Machine-learning estimates, not calculations

Compound & Method & Remark & Work of separation W_sep [J m-2] \\
\hline
Hf(0001) on Y-ended YB2(11−21) (aluminium diboride structure) & surrogate r2SCAN+rVV10 & this method has passed no lab check, and failed one on pairs that react & 2.36 \\
La2O2S(0001)/InI(010) junction & surrogate r2SCAN+rVV10 & - & 0.37 \\
Ti3AlN(100)/ScAl3(111) junction & surrogate r2SCAN+rVV10 & - & 2.5 \\
NbBO4(110)/RuTe2(111) junction & surrogate r2SCAN+rVV10 & - & 0.27 \\